Surrogate-model predictions

1. Fm-3m Ag(110) on Fm-3m SrSe(100): surrogate r²SCAN+rVV10 (remark: this method failed a lab check: work of separation) work of separation 0.7 J/m2
2. perovskite CaSnO3(001) with a CuGaS2(101) overlayer: surrogate r²SCAN+rVV10 work of separation 1.3 J/m2